Approximate values: calculated results with some random noise added.

The approximate DFT (r2SCAN) functional places the impurity energy at the interface relative to the Si interior for the Li interstitial at the interface between Ge and the Si(110) substrate (0.8×10¹⁴ cm⁻²) at about -0.1 eV.
Within the approximate hybrid DFT (HSE06) approximation, the association energy for n-type limit, E_F = E_c (energy released on pairing) for the (H_i + H_i) complex in hexagonal gallium nitride takes the value 1.0 eV.
With approximate DFT (r2SCAN), the impurity energy at the interface relative to the Si interior for Ga substituting for Ge or Si at the Si0.75Ge0.25/Si(001) heterointerface (0.84×10¹⁴ cm⁻²) (remark: the alloy is an ordered stand-in) is about -0.04 eV.
When the (Mn_Ga + V_N) complex in hexagonal gallium nitride is treated with approximate hybrid DFT (HSE06), the (−/0) charge transition level below the CBM is about 0.4 eV.
The association energy for (V_O-H_i)⁻ from V_O⁰ + H_i⁻ (energy released on pairing) that approximate hybrid DFT (HSE06) assigns to the (V_O + H_i) complex in zirconium silicate (ZrSiO4) (I4_1/amd) is about 0.6 eV.
Property: (2−/0) charge transition level above the VBM; system: the (V_O + V_O) complex in zircon (ZrSiO4); approximate PBE0 value: 6.12 eV.
According to approximate hybrid DFT (HSE06), the electron barrier from GaAs into In0.5Ga0.5P for the interface between In0.5Ga0.5P and the GaAs(001) substrate equals about 0.1 eV.
Approximate r2SCAN+rVV10 with HSE06 band edges | trigonal Te (10-10)/trigonal CaO2H2 (0001) | hole barrier from Te into CaO2H2 | 2.00 eV
We consider Ir Σ27(115) GB (form 2) + H_Ir (tight site), for which the approximate r2SCAN (Ansatz, on a learned potential's structure, mesh ang: 45) segregation energy per point defect is about -0.70 eV.
